Machine-learning estimates, not calculations

film of SrSe (100) on CaHI (001) / ML-predicted r²SCAN+rVV10 / work per unit area to separate the interface into two free surfaces 0.22 J m-2